Calculated results with some random noise added

BAs, interstitial Cr atom carrying total charge 0, zinc-blende
functional: approximate r2SCAN
remark: At the highest saddle the closed shell isn't the lowest electronic state; If the spin changes on the way, to 4 unpaired electrons, the barrier in r2SCAN could be as low as 1.86 eV; If the spin changes on the way, to 4 unpaired electrons, the barrier in HSE06 could be as low as 1.51 eV; If the spin changes on the way, to 2 unpaired electrons, the barrier in r2SCAN in the smaller cell could be as low as 2.58 eV
hopping barrier for long-range diffusion (in all three dimensions): 3.05 eV

monoclinic HfO2 (P21/c), C_O-N_O pair
functional: approximate HSE06
remark: a level of C_O–N_O may be missing
transition level below conduction band (+3/+2): 2.67 eV

ZrSiO4, Na interstitial in charge state +1, zircon-type
functional: approximate r2SCAN
migration energy (along [0 0 1]): 0.19 eV

diamond-cubic Ge, Sb-on-Ge substitution paired with P on the Ge sublattice at nearest-neighbour distance
functional: approximate HSE06
neutral-state association energy: 0.06 eV

TiO2 (I41/amd), Mo migration by the interstitial mechanism, anatase, charge +6
functional: approximate r2SCAN
migration barrier (in all three dimensions): 2.98 eV

monoclinic ZrO2 (P21/c), one Mg atom in place of a host Zr atom and Ga substituting for Zr on neighbouring sites
functional: approximate HSE06
remark: the host may rearrange around Ga_Zr–Mg_Zr(-1)
binding energy of the -1 complex: 0.98 eV

α-Al2O3, single Ge atom replacing Al paired with a single C atom replacing Al at nearest-neighbour distance
functional: approximate HSE06
remark: C_Al–Ge_Al(-3) has rearranged away from the named sites; the host may rearrange around C_Al–Ge_Al(-3); C_Al–Ge_Al(-4) can rearrange into a lower defect; C_Al–Ge_Al(-4) has rearranged away from the named sites; the host may rearrange around C_Al–Ge_Al(-4); C_Al–Ge_Al(-4) may not be converged
thermodynamic charge transition level (-3/-4) from the valence band: 6.24 eV

wurtzite ZnO (P63mc), Ga_Zn-Li_Zn complex
functional: approximate HSE06
remark: a level of Li_Zn(0) may be missing; Li_Zn probably holds its hole too weakly here
binding energy for all-neutral constituents: 3 eV

rock-salt MgO, F_O-V_O pair carrying total charge +1
functional: approximate r2SCAN
remark: At the highest saddle the closed shell isn't the lowest electronic state
long-range migration barrier (in all three dimensions): 3.87 eV

HfZrO4 (Pc), N_O-Ti_Hf complex, an ordered alloy
functional: approximate HSE06
binding energy (positive if they attract) (N_O(+3) + Ti_Hf(0) → N_O–Ti_Hf(+3)): 1.7 eV

4H-SiC, S on C's site next to a vacancy of Si
functional: approximate HSE06
remark: S_C–v_Si can rearrange into a lower defect
-1/-2 level, VBM-referenced: 2.19 eV

w-AlN, complex of boron replacing an aluminum atom and hafnium in place of one aluminum atom
functional: approximate HSE06
transition level for 0/-1 relative to the VBM: 4.85 eV

SiO2, +1 state of F_O with a neighbouring V_O, α-quartz
functional: approximate HSE06
remark: r2SCAN's barrier changed by +0.31 eV from the smaller supercell to the larger, so it may not be converged in the cell's size; The r2SCAN search in 72 sites also met a path whose top is at only about 4.1 eV; At the highest saddle the closed shell isn't the lowest electronic state
migration barrier (in all three dimensions): 4.76 eV

β-Si3N4, substitutional Ge on the Si sublattice beside Al on the Si site
functional: approximate HSE06
binding energy (positive if they attract) (between neutral defects): 0.37 eV

hexagonal La2O3 (P-3m1), single Zr atom replacing La as a nearest neighbour of the La vacancy
functional: approximate HSE06
location of ε(-2/-3) above the valence band edge: 4.72 eV

β-Ga2O3, Be on Ga's site next to C on O's site
functional: approximate HSE06
remark: Be_Ga–C_O(+5) has rearranged away from the named sites; Be_Ga–C_O(+5) may not be converged
ε(+5/+3) − E_V: 2.25 eV

Mo, Ga_Mo–V_Mo pair, bcc
functional: approximate r2SCAN
long-range migration barrier (in all three dimensions): 1.67 eV

diamond cubic Si (Fd-3m), interstitial C atom and a single Sb atom replacing Si on neighbouring sites
functional: approximate HSE06
binding energy (positive if they attract) (Fermi level at the conduction band's bottom): 0.67 eV

LaAlO3 (R-3c), F migration by the interstitial mechanism, rhombohedral, charge -1
functional: approximate r2SCAN
rate-limiting migration barrier (in all three dimensions): 0.52 eV

wurtzite GaN, Fe on Ga's site next to Sc on Ga's site
functional: approximate HSE06
transition level above valence band (+1/0): 0.27 eV

SnO (P4/nmm), +1 state of interstitially diffusing Cu, tetragonal
functional: approximate r2SCAN
activation energy for migration (within the (0 0 1) plane): 1.21 eV

bulk 2H-MoS2, N on the S site paired with a V_Mo vacancy
functional: approximate HSE06
remark: N_S–v_Mo can rearrange into a lower defect
binding energy (positive if they attract) (between neutral defects): 0.47 eV

InGaZnO4 (P2/m), W on In's site next to interstitial O, an ordered alloy
functional: approximate HSE06
remark: the host may rearrange around W_In–O_i(0)
energy released by the reaction W_In(+2) + O_i(-2) → W_In–O_i(0): 2.2 eV

zinc-blende GaAs, N replacing an As atom paired with a H interstitial
functional: approximate HSE06
energy gain upon N_As(0) + H_i(+1) → N_As–H_i(+1): 1.77 eV